Approximate values from a learned model for possibly hypothetical materials (not calculations)

Q: What does ML-r2SCAN+rVV10 give for I4/mmm OsAl2(101) on Fm-3m ZrO2(111) (remark: this method failed a lab check)?
A: The interface separation energy is 1.63 J/m^2.

Q: What does ML-r2SCAN+rVV10 give for YB₁₂ (111) on a HfB₂ (0001) substrate (remark: this method failed a lab check)?
A: The interface separation energy is 6.76 J/m^2.

Task: estimate the ML-r2SCAN+rVV10 result for Au (111) on an AgTcO₄ (001) substrate (remark: this method failed a lab check).
Answer: interface separation energy 0.65 J/m^2

Task: estimate the ML-r2SCAN+rVV10 result for ZnSe (110) on an Ag₂O₃ (010) substrate (remark: this method failed a lab check).
Answer: interface separation energy 2.19 J/m^2

Q: What does ML-r2SCAN+rVV10 give for La₂Si₂O₇ (011) on a Ca₄P₂O (001) substrate (remark: this method failed a lab check)?
A: The interface separation energy is 1.12 J/m^2.

Q: What does ML-r2SCAN+rVV10 give for BaMoO₃ (100) on a Cu₂ZnSnS₄ (100) substrate (remark: this method failed a lab check)?
A: The interface separation energy is 1.19 J/m^2.

Task: estimate the ML-r2SCAN+rVV10 result for YF₃ (010) on a Pb₂O₃ (100) substrate (remark: this method failed a lab check).
Answer: interface separation energy 0.48 J/m^2

Task: estimate the ML-r2SCAN+rVV10 result for Fm-3m ScS(100) on Fm-3m GeTe(110) (remark: this method failed a lab check).
Answer: interface separation energy 0.77 J/m^2